Rough figures, taken from calculations and perturbed at random

According to approximate HSE, N-site C complexed with Ga-site Ca (C_N–Ca_Ga) in wurtzite gallium nitride has an E_bind for C_N^× + Ca_Ga′ → (C_N–Ca_Ga)′ (> 0 is attractive) of 0.78 eV.